Estimates for ideal, clean interfaces

ML-estimated r2SCAN+rVV10 gives Yb(111) (Fm-3m) covered by Ir(111) (Fm-3m) a work of separation (WoS) of 3.78 J/m^2.

ML-estimated r2SCAN+rVV10 gives C2/m Al2O3(100) on Pnma CuSbS2(001) a work of separation (WoS) of 0.39 J/m^2.